Neural-network predictions (not calculations).

crystal, symmetry, method, energy separation to the next conduction band [eV]
Rb3HoCdW2O10, "P-4m2, #115", ML-r2SCAN, 0.15
C10H12AgN7O3, P-1, ML-r²SCAN+rVV10, 0.08
RhSeF, "P6_3mc, #186", ML-r²SCAN+rVV10, 0.47
BaCa3Te2O2, "C222, #21", ML-r²SCAN+rVV10, 0.47
TlAl2CuS4, "Cmcm, #63", ML-r2SCAN, 0.07
Ba2Sr3P10Se12S8, "P1, #1", ML-r²SCAN+rVV10, 0.12
Li3La3TiSe8, "R-3m, #166", ML-r2SCAN, 0.04
AlLiSCl3, "P2_1/c, #14", ML-r²SCAN+rVV10, 0.02
K2NaScF6, Fm-3m, ML-r2SCAN, 0.00
KSr2Cl5, "Immm, #71", ML-r²SCAN+rVV10, 0.62
Na6Mg3PbCl14, P1, ML-r2SCAN, 0.22
Al5Zn5InS12, "R-3m, #166", ML-r²SCAN+rVV10, 0.11